{"formula": "amorphous SiO2/HfO2 with an oxide layer of 75% Yb and 25% Dy", "xc": "ML-r²SCAN", "remark": "a learned potential made the glass; this method failed a lab check; the HfO2 is largely crystalline", "Vth change [V]": -0.300}
{"formula": "NaO4STl", "sg": "P31c, no. 159", "xc": "ML-r²SCAN", "CBM effective mass [mₑ]": 0.86}
{"formula": "monoclinic BiVO4(11-1) contacted by cubic YPd3(111)", "xc": "ML-r2SCAN+rVV10 with HSE06 band edges", "remark": "this method failed a lab check", "Schottky barrier to the conduction band [eV]": 0.30}
{"formula": "Ga2Ir2La", "sg": "I4/mmm, no. 139", "xc": "ML-r²SCAN", "electrical resistivity at 300 K [μΩ·cm]": 26.0}
{"formula": "rhombohedral AgScO2(01-12) contacted by bcc Ta(100), fit 2", "xc": "ML-r2SCAN+rVV10 with HSE06 band edges", "remark": "this method failed a lab check", "Schottky barrier to the conduction band [eV]": 0.89}
{"formula": "non-crystalline Ge36Te28Se36 (at.%)", "xc": "ML-r2SCAN+D3", "remark": "a learned potential made the glass", "predicted gap without tail states [eV]": 1.19}
{"formula": "a-Co71Ni14Si15 (at.%)", "xc": "ML-r²SCAN", "remark": "a learned potential made the glass; the modulus is about 15% above a fully relaxed glass's", "Young modulus [GPa]": 159}
{"formula": "Ti2Si4B6O21", "sg": "C2", "xc": "ML-r²SCAN", "remark": "without LO-TO splitting", "ω_max(Γ) [cm⁻¹]": 1414}
{"formula": "Se8Te3TlY6Yb", "sg": "P1, no. 1", "xc": "ML-r²SCAN", "bulk modulus K [GPa]": 34.5}
{"formula": "non-crystalline SiO2–Y2O3–B2O3 (63.9 mol% SiO2, 29.3 mol% Y2O3, 6.8 mol% B2O3)", "xc": "ML-r²SCAN", "remark": "a learned potential made the glass", "DC dielectric constant": 9.7}
{"formula": "TiSnF6", "sg": "C2", "case": "(110) surface", "xc": "ML-GGA-PBEsol", "γ_surf [J m-2]": 0.13}
{"formula": "amorphous Si47Th43Y10 oxide", "xc": "ML-HSE", "remark": "a learned potential made the glass", "predicted E_g (with band tails) [eV]": 5.65}